# ML estimates for materials that may not exist

Within ML-r2SCAN and r2SCAN+rVV10, SrRa3S4 (Cmmm) is found to have a highest polar longitudinal optical phonon frequency of 254 cm^-1.
Within ML-r2SCAN and r2SCAN+rVV10, AuBiSnAg2RaSe6 (C2) is found to have a highest polar longitudinal optical phonon frequency of 238 cm^-1.
Zn2LaAsO4 (C2) was studied in ML-r2SCAN+U and HSE06, where its highest polar longitudinal optical phonon frequency equals 732 cm^-1.
Ba3Zn5Bi2O11 (F-43m) was studied in ML-r2SCAN, where its highest polar longitudinal optical phonon frequency equals 632 cm^-1.
Within ML-r2SCAN+rVV10 and r2SCAN, Ag2BaGeSe3S (P1) is found to have a highest polar longitudinal optical phonon frequency of 384 cm^-1.
Within ML-r2SCAN and r2SCAN+rVV10, Ca5OS4 (I4) is found to have a highest polar longitudinal optical phonon frequency of 426 cm^-1.
Within ML-r2SCAN+rVV10 and HSE06, AlC4O4F6 (P-1) is found to have a highest polar longitudinal optical phonon frequency of 1626 cm^-1.
Within ML-r2SCAN and r2SCAN+rVV10, In2Zn3S6 (R3) is found to have a highest polar longitudinal optical phonon frequency of 369 cm^-1.
PbSrSiO4 (P2_12_12_1) was studied in ML-r2SCAN, where its highest polar longitudinal optical phonon frequency equals 990 cm^-1.
K9Hg5TlTe5 (I-4) was studied in ML-r2SCAN+rVV10 and r2SCAN, where its highest polar longitudinal optical phonon frequency equals 150 cm^-1.
ordered BaZr0.75Ti0.25SnO5 (P-1) was studied in ML-r2SCAN, where its highest polar longitudinal optical phonon frequency equals 770 cm^-1.
ZnBe3Te4 (P-43m) was studied in ML-r2SCAN and r2SCAN+rVV10, where its highest polar longitudinal optical phonon frequency equals 490 cm^-1.
N2Hf2O7 (Fd-3m) was studied in ML-r2SCAN, where its highest polar longitudinal optical phonon frequency equals 1355 cm^-1.
Ag2SeBr8 (P-1) was studied in ML-r2SCAN and r2SCAN+rVV10, where its highest polar longitudinal optical phonon frequency equals 240 cm^-1.
BaTh(BO3)2 (R-3) was studied in ML-r2SCAN, where its highest polar longitudinal optical phonon frequency equals 1358 cm^-1.
Cd6Sr3Na2Te6Se4 (C2/m) was studied in ML-r2SCAN+rVV10 and r2SCAN, where its highest polar longitudinal optical phonon frequency equals 214 cm^-1.
Na2ZrO3 (C2/c) was studied in ML-r2SCAN, where its highest polar longitudinal optical phonon frequency equals 684 cm^-1.
Na2O2 (Pnma) was studied in ML-r2SCAN, where its highest polar longitudinal optical phonon frequency equals 748 cm^-1.
Within ML-r2SCAN, PdB2O4 (I-42d) is found to have a highest polar longitudinal optical phonon frequency of 1185 cm^-1.
Within ML-r2SCAN and r2SCAN+rVV10, HfScAgSe4 (Imma) is found to have a highest polar longitudinal optical phonon frequency of 277 cm^-1.
Within ML-r2SCAN+U and HSE06, CoFrF3 (C2/m) is found to have a highest polar longitudinal optical phonon frequency of 465 cm^-1.
Within ML-r2SCAN+rVV10 and r2SCAN, Mg3P4 (Pma2) is found to have a highest polar longitudinal optical phonon frequency of 462 cm^-1.
Within ML-r2SCAN, MoWO6 (R3) is found to have a highest polar longitudinal optical phonon frequency of 1025 cm^-1.
Within ML-r2SCAN, Ca3Al4B2Pt3O18 (C2/m) is found to have a highest polar longitudinal optical phonon frequency of 1192 cm^-1.